Q: What does ML-r2SCAN+rVV10 give for amorphous S-Te-Ge (43 at.% Te and 6 at.% Ge, balance S) (remark: a learned potential made the glass)?
A: The density is 4.12 g/cm³.

Q: What does ML-r2SCAN+rVV10 give for amorphous Ni70Mg30 oxynitride with 46% N (remark: a learned potential made the glass)?
A: The density is 4.82 g/cm³.

Q: What does ML-r2SCAN+rVV10 give for amorphous Y5Se55Te40 (remark: a learned potential made the glass)?
A: The density is 5.04 g/cm³.

Task: estimate the ML-r2SCAN+rVV10 result for amorphous (Zr₀.₅₂Si₀.₄₈)O₂ (remark: a learned potential made the glass).
Answer: density 3.86 g/cm³

Task: estimate the ML-r2SCAN+rVV10 result for amorphous Nb-La-Al-O (cation ratio Nb:La:Al = 68:25:7) (remark: a learned potential made the glass).
Answer: density 4.93 g/cm³

Task: estimate the ML-r2SCAN+rVV10 result for amorphous Si61Ni22Hf17 oxynitride with 32% N (remark: a learned potential made the glass).
Answer: density 4.41 g/cm³

Task: estimate the ML-r2SCAN+rVV10 result for amorphous Na69Sr18B13 oxynitride with 56% N (remark: a learned potential made the glass).
Answer: density 3.04 g/cm³

Task: estimate the ML-r2SCAN+rVV10 result for amorphous (Ti₀.₅Hf₀.₂₅Zr₀.₁₉Si₀.₀₆)O₂ (remark: a learned potential made the glass).
Answer: density 5.60 g/cm³

Task: estimate the ML-r2SCAN+rVV10 result for amorphous Hf52Si22Zr21Al5 oxide (remark: a learned potential made the glass).
Answer: density 6.76 g/cm³

Task: estimate the ML-r2SCAN+rVV10 result for amorphous Te-Sb-W (22 at.% Sb and 19 at.% W, balance Te) (remark: a learned potential made the glass).
Answer: density 6.63 g/cm³

Task: estimate the ML-r2SCAN+rVV10 result for amorphous Zr-Ta-Si-O (cation ratio Zr:Ta:Si = 57:28:15) (remark: a learned potential made the glass).
Answer: density 5.77 g/cm³

Q: What does ML-r²SCAN give for Fe-Co-Zr glass (26 at.% Co and 13 at.% Zr, balance Fe) (remark: a learned potential made the glass)?
A: The density is 7.78 g/cm³.

Task: estimate the ML-r2SCAN+rVV10 result for amorphous Mg-B-O (cation ratio Mg:B = 79:21) (remark: a learned potential made the glass).
Answer: density 2.84 g/cm³

Task: estimate the ML-r2SCAN+rVV10 result for amorphous Zn-Ga-O (cation ratio Zn:Ga = 69:31) (remark: a learned potential made the glass).
Answer: density 5.36 g/cm³

Task: estimate the ML-r²SCAN result for amorphous Zr67P24Si9 (remark: a learned potential made the glass).
Answer: density 5.98 g/cm³

Task: estimate the ML-r2SCAN+rVV10 result for amorphous Hf95Si5 oxynitride with 5% N (remark: a learned potential made the glass).
Answer: density 9.26 g/cm³